These notes report only estimates from a machine-learned model of what the named methods would give, not calculations or measurements. Some random noise has been added.

The surrogate r²SCAN+rVV10 number for the relaxed work of adhesion of N-terminated tungsten carbide-structured TaN (10-12) coated with Cu (111), with oxygen at a coverage of 1/2 ML at the boundary (remark: this method has passed no lab check, and failed one on pairs that react) is 0.8 J/m2.
For the work of separation (relaxed separated slabs minus the joined interface, per unit area, with the impurity on its preferred side) for MoO2 (-101) covered first with 2.5 atoms/nm² of fluorine and then with Re (0001) (remark: not checked against measurements), the surrogate DFT-r2SCAN value is 1.7 J/m2.
Going by surrogate DFT-HSE06, the binding energy E<sub>b</sub> for neutral defects (positive if bound) for the scandium–vacancy pair (Sc<sub>Si</sub>–Va<sub>Si</sub>) in Si should be 3.3 eV.
For the Te-Nb pair (Te_O–Nb_i) in θ-Al2O3, we find the surrogate DFT-HSE06 association energy for neutral defects (positive means attraction) to be about 0.3 eV.
Evaluating the relaxed work of separation for Au (001) deposited over 2.6e14 atoms/cm² of fluorine on Y2SiO5 (-111) (remark: not checked against measurements) with surrogate DFT-r2SCAN gives about 1.0 J/m2.
If you need the binding energy (positive if they attract) (between neutral defects) for the vacancy-Zn pair (v_Cu–Zn_Cu) in copper(I) oxide (#224), surrogate DFT-HSE06 gives 2.4 eV.
The surrogate DFT-r2SCAN result for the segregation energy per atom (most stable interface position minus a position inside the semiconductor) of an interstitial sodium atom at the interface between VSi2 and Ge (100) (remark: an idealized interface) is about -1.5 eV.
According to surrogate DFT-HSE06, the Eb for neutral defects (energy released on pairing) for the (Zr_B–Mg_B) defect complex in zinc-blende BN equals 4.1 eV.
